Output of a DFT surrogate for possibly hypothetical materials (not simulated directly)

We ran ML-DFT (r2SCAN) on Ti$_2$Mn$_4$V$_3$Ru$_{15}$ in #55 and found that its imaginary part of the dielectric constant at a wavelength of 633 nm is 41.9.
When CrZr in #67 is calculated with ML-DFT (r2SCAN), the imaginary part of the dielectric constant at a wavelength of 633 nm is 22.9.
When Nb$_3$V$_3$Pt$_2$ in #25 is calculated with ML-DFT (r2SCAN), the imaginary part of the dielectric constant at a wavelength of 633 nm is 37.2.
We ran ML-DFT (r2SCAN) on Rh2ZnGa in Pmma and found that its imaginary part of the dielectric constant at a wavelength of 633 nm is 16.3.
When Y$_2$PdIr$_4$Si$_3$ in #115 is calculated with ML-DFT (r2SCAN), the imaginary part of the dielectric constant at a wavelength of 633 nm is 20.4.
When Cu6HgS6 in R-3m is calculated with ML-DFT (r2SCAN), the imaginary part of the dielectric constant at a wavelength of 633 nm is 2.5.
We ran ML-DFT (r2SCAN) on CaAu$_2$ZrPt in #44 and found that its imaginary part of the dielectric constant at a wavelength of 633 nm is 14.4.
We ran ML-r2SCAN+rVV10 on RbAg$_2$PtBr$_8$ in #10 and found that its imaginary part of the dielectric constant at a wavelength of 633 nm is 2.5.
When NpTi$_2$Bi$_2$ in #139 is calculated with ML-DFT (r2SCAN), the imaginary part of the dielectric constant at a wavelength of 633 nm is 17.8.
When Sr$_6$Eu$_3$Al$_4$Re$_3$O$_{23}$ in #12 is calculated with ML-DFT (r2SCAN), the imaginary part of the dielectric constant at a wavelength of 633 nm is 0.5.
When Hf$_3$Al$_3$In in #12 is calculated with ML-DFT (r2SCAN), the imaginary part of the dielectric constant at a wavelength of 633 nm is 19.5.
We ran ML-DFT (r2SCAN) on Co$_5$B$_{16}$ in #51 and found that its imaginary part of the dielectric constant at a wavelength of 633 nm is 16.8.
We ran ML-DFT (r2SCAN) on NiPd$_2$WAu$_5$I$_6$ in #15 and found that its imaginary part of the dielectric constant at a wavelength of 633 nm is 10.1.
We ran ML-DFT (r2SCAN) on Pd$_2$MnGa in #225 and found that its imaginary part of the dielectric constant at a wavelength of 633 nm is 8.3.
We ran ML-DFT (r2SCAN) on Ba2Ca9Mg8Tl9 in I4/mcm and found that its imaginary part of the dielectric constant at a wavelength of 633 nm is 22.3.
When Tc$_2$Al in #139 is calculated with ML-DFT (r2SCAN), the imaginary part of the dielectric constant at a wavelength of 633 nm is 25.9.
When Ti5NbN6 in C2/m is calculated with ML-DFT (r2SCAN), the imaginary part of the dielectric constant at a wavelength of 633 nm is 3.2.
We ran ML-DFT (r2SCAN) on CoSiAl in Pnma and found that its imaginary part of the dielectric constant at a wavelength of 633 nm is 13.5.
We ran ML-DFT (r2SCAN) on Sr$_2$CaHo in #123 and found that its imaginary part of the dielectric constant at a wavelength of 633 nm is 8.2.
When NbGeFe$_2$ in #123 is calculated with ML-DFT (r2SCAN), the imaginary part of the dielectric constant at a wavelength of 633 nm is 23.2.
We ran ML-r2SCAN+rVV10 on La$_{10}$Ti$_6$Cu$_2$Te$_5$As$_9$ in #186 and found that its imaginary part of the dielectric constant at a wavelength of 633 nm is 9.8.
We ran ML-DFT (r2SCAN) on Cu$_8$RhIn$_2$ in #12 and found that its imaginary part of the dielectric constant at a wavelength of 633 nm is 14.4.
We ran ML-DFT (r2SCAN) on Ca$_3$Zn$_4$ in #148 and found that its imaginary part of the dielectric constant at a wavelength of 633 nm is 11.4.
When Ag$_4$Au$_4$Sn in #87 is calculated with ML-DFT (r2SCAN), the imaginary part of the dielectric constant at a wavelength of 633 nm is 12.6.
When Zn$_3$In$_2$Si$_6$Ni$_5$Pt$_{10}$Pb in #107 is calculated with ML-DFT (r2SCAN), the imaginary part of the dielectric constant at a wavelength of 633 nm is 20.9.
When Ca$_3$In$_3$Ga$_8$ in #71 is calculated with ML-DFT (r2SCAN), the imaginary part of the dielectric constant at a wavelength of 633 nm is 30.1.
We ran ML-DFT (r2SCAN) on YAlC in #74 and found that its imaginary part of the dielectric constant at a wavelength of 633 nm is 13.4.
We ran ML-DFT (r2SCAN) on BaPd$_4$As$_6$ in #15 and found that its imaginary part of the dielectric constant at a wavelength of 633 nm is 21.4.
We ran ML-DFT (r2SCAN) on LiAl3 in P63/mmc and found that its imaginary part of the dielectric constant at a wavelength of 633 nm is 32.9.
We ran ML-r2SCAN+rVV10 on BaHfAs$_2$ in #160 and found that its imaginary part of the dielectric constant at a wavelength of 633 nm is 10.8.
We ran ML-DFT (r2SCAN) on BaSr$_2$Ca$_9$AlSn$_2$ in #10 and found that its imaginary part of the dielectric constant at a wavelength of 633 nm is 11.0.
When TaNb$_{10}$ in #12 is calculated with ML-DFT (r2SCAN), the imaginary part of the dielectric constant at a wavelength of 633 nm is 16.7.